Provenance: each value below was estimated by a machine-learned model emulating the named method, and none was calculated or measured. Some random noise has been added.

For the impurity-modified work of separation for the In(101)-on-ZrO2(111) (baddeleyite structure) interface carrying 12.8 atoms/nm² of B (remark: this method failed a lab check: a work of adhesion's change between two substrates), the ML-estimated r2SCAN+rVV10 value is 0.8 J/m2.
The entry for rock salt-type VN(110) covered first with 11.3 atoms/nm² of N and then with Ir(001) (remark: this method has passed no lab check, and failed one on pairs that react) records the ML-estimated r2SCAN+rVV10 work of separation as 3.18 J/m².
The short answer is that the ML-estimated r2SCAN film-substrate work of separation (including relaxation, with the impurity remaining on the surface where it is more stable) for a layer of Ir(001) on a substrate of β-gallia-type Al2O3(100) with C at a coverage of 0.67 ML sandwiched between them (remark: not checked against measurements) is 0.0 J/m².
Q: What is the ML-estimated r2SCAN work of separation (relaxed separated slabs minus the joined interface, per unit area, with the impurity on its preferred side) for the Pd(001)/delafossite-type PtCoO2(11-20) interface after the addition of H at an areal density of 12.7 nm^-2 (remark: not checked against measurements)? A: about 1.5 J/m2.
Evaluating the relaxed film-substrate work of separation for Pd(001) bonded to rutile-type TiO2(110) with 0.27 ML of C in between (remark: not checked against measurements) with ML-estimated r2SCAN gives about 0.7 J/m².
For reference, the ML-estimated r2SCAN work of separation (relaxed, with the impurity staying on whichever surface gives the lower energy) for a film of NiAl(110) on ReB2(11-20) (rhenium diboride structure) with 1/3 ML of C at the interface (remark: not checked against measurements) is 3.15 J/m2.
At the ML-estimated r2SCAN level, the relaxed work of adhesion for the Sn(100)/β-silicon nitride-type Si3N4(0001) interface with S at a coverage of 0.31 ML (remark: not checked against measurements) is 0.5 J/m².
Within the ML-estimated r2SCAN approximation, the relaxed separation work (lower of the values for leaving the impurity on the film or on the substrate) for a layer of NiAl(110) on a substrate of Mo5Si3(101) (W5Si3 structure) with S impurities at 8.7e14 cm⁻² sandwiched between them (remark: not checked against measurements) takes the value 0.89 J/m2.
